Estimated by a model fitted to DFT

ML-estimated DFT-r2SCAN run on Cu (space group Fm-3m), Zn migration by the vacancy mechanism, fcc, on Cu's site, paired with a vacancy of Cu finished: migration barrier = 0.81 eV
ML-estimated DFT-HSE06 run on cubic Y₂O₃ (space group Ia3̄), sulfur–sulfur complex (S_O–S_O) (remark: shallow levels aren't counted) finished: transition level (+2/+4) above Ev = 1.31 eV
estimated DFT-r2SCAN run on ordered ferroelectric Hf₀.₅Zr₀.₅O₂ (space group Pc), Siᵢ migration, charge state +2 finished: migration barrier = 1.69 eV
ML-DFT-HSE06 run on β-Si₃N₄, silicon–manganese complex (Siᵢ–Mnᵢ) finished: Eb (energy cost of separating the pair) for (Mnᵢ–Siᵢ)•• from Mnᵢ• + Siᵢ• = 0.99 eV